Provenance: each value below was estimated by a machine-learned model emulating the named method, and none was calculated or measured. Some random noise has been added.

ML-estimated HSE06 puts the binding energy of the complex for neutral pair from neutral constituents (energy released on pairing) for the (Ge$_{\mathrm{Sn}}$–Va$_{\mathrm{Sn}}$) defect complex in α-SnO (P4/nmm, no. 129) at -0.08 eV.
The Eb (positive if bound) for neutral defects for the Vac_{Ce}-Nb_{i} associate in ceria (ceric oxide), according to ML-estimated HSE06, is about 8.49 eV.
[ML-estimated HSE06] The E_b for neutral defects (positive = bound) for Ge on B's site next to interstitial Mn in cubic BAs (F-43m) is -0.3 eV.
System: a scandium–yttrium defect pair (Sc_Zn–Y_Zn) in zinc oxide; functional: ML-estimated HSE06; Eb for neutral pair from neutral constituents (positive if bound): about 0.3 eV.
In this work, the binding energy (positive = bound) for neutral defects for C on Zr's site next to interstitial B in ZrSiO4 (I41/amd) at the ML-estimated HSE06 level is 4.9 eV.
The entry for Y on In's site next to interstitial Na in zinc-blende InP (F-43m) records the ML-estimated HSE06 E_b (energy released on pairing) for neutral defects as 0.16 eV.
Entry for the Re_Hf–As_O pair in HfO2 (Pca2_1): ML-estimated HSE06 binding energy (positive if they attract) (between neutral defects) = 2.3 eV.
We consider Te replacing O paired with Ru in an interstitial position in wurtzite zinc(II) oxide (P63mc, hexagonal), for which the ML-estimated HSE06 Eb (neutral pair from neutral constituents, isolated defects minus complex) is 0.2 eV.
Estimated binding energy (energy cost of separating the pair) for neutral defects for Fe on Al's site next to interstitial Pt in wurtzite AlN (P63mc) (ML-estimated HSE06): about 2.29 eV.
